Estimated by a model fitted to DFT

Task: estimate the ML-HSE06 result for an extra Ni atom between lattice sites in the first coordination shell of S substituting for O in monoclinic HfO2 in P21/c.
Answer: neutral complex dissociation energy 0.65 eV

Task: estimate the ML-predicted HSE06 result for a complex of sodium substituting for gallium and a Re_Ga substitution in wurtzite GaN.
Answer: pair binding energy (Na_Ga(-2) + Re_Ga(+1) → Na_Ga–Re_Ga(-1)) 1.27 eV

Task: estimate the ML-predicted HSE06 result for a complex of a S atom occupying a C site and W at a C site in 3C-SiC in F-43m.
Answer: binding energy (positive if they attract) (S_C(+2) + W_C(+1) → S_C–W_C(+3)) -0.82 eV